Estimates, from a fitted model

For each compound: ML-estimated fundamental band gap [electron-volts]; ML-estimated Debye characteristic temperature [K]; ML-estimated incompressibility [GPa]
La₄CBr₆O, 1.99 189 36
Tl₆BaTe₁.₅W₀.₅O₁₀, 2.53 173 43
Li2Te0.99Se0.01S3, 1.96 272 30
AgAl₀.₂Y₀.₈Se₂, 1.90 208 56
RbTmSe₀.₀₆Te₁.₉₄O₆, 3.62 238 36
NaSmSe₂, 2.85 239 39
Cs₃Sb₀.₂Bi₁.₈Br₉, 2.56 122 13
TmSb₄Te₇, 0.36 178 39
Rb₂Pb(SeO₃)₂ (R3̄m), 3.92 215 31
CdP₀.₈V₁.₂O₆, 2.89 403 90
BaLi₄(AlO₃)₂, 6.38 548 80
Ge0.49Sn0.51Bi2Se4, 0.43 176 44
Rb₀.₆Cs₀.₄Na₈B₃N₆ (Pnma), 3.03 369 46
CsAg₉Bi₄P₆O₂₆, 2.82 257 64
RbWClO₆, 4.37 210 24
Y₁.₃In₀.₇O₃, 4.21 451 150
Pb₀.₉₈Ca₀.₀₂Se (Fm3̄m), 0.26 165 52
CsSb₂Au₃, 1.04 108 21
Cu3Se3ClO8, 2.64 292 39
Ba₇Sc₄S₁₃, 2.47 274 53
Cd₀.₇₇Mg₀.₂₃S, 2.93 234 60
KYbO2, 4.47 372 90
Ca₀.₆₂CoGd₁.₃₈O₄, 2.11 420 150
In₀.₆₄PGa₀.₃₆ (F4̄3m), 1.77 338 75
Cs₂AgBiBr₅.₉I₀.₁, 2.16 136 24
LaSeBr, 2.88 205 45
P2Zn2.4Pd0.6S8, 2.31 263 30
Ag2HgSnS4 (I-4), 1.37 181 49
Ba₀.₈Eu₀.₂AgSb, 0.52 197 42
KHoCdTe₃ (Cmcm), 1.79 152 22
AlAgTeSe, 2.31 194 50
DyCrWO1.2S4.8, 1.27 264 58